Rough figures, taken from calculations and perturbed at random

wurtzite GaN, nearest-neighbour pair of N at an interstitial site and In occupying one Ga site / approximate HSE06 (remark: In_Ga–N_i(-1) is lower with its parts further apart) / stabilization energy of the pair in In_Ga(0) + N_i(-1) → In_Ga–N_i(-1) -0.28 eV
theta-Al2O3, N at an O site next to a missing Al atom / approximate HSE06 (remark: N_O–v_Al(-3) may not be converged; N_O–v_Al can rearrange into a lower defect; v_Al(-3) may not be converged) / association energy for N_O(0) + v_Al(-3) → N_O–v_Al(-3) 0.02 eV
4H-SiC in P63mc, Cl on C's site next to vanadium (V, which isn't a vacancy) on Si's site / approximate HSE / binding energy (positive if they attract) (Fermi level at mid-gap) 1.95 eV
HfZrO4 in Pc, Si_Hf-W_Hf pair, an ordered alloy / approximate HSE06 / binding energy of the pair in charge state 0 0.01 eV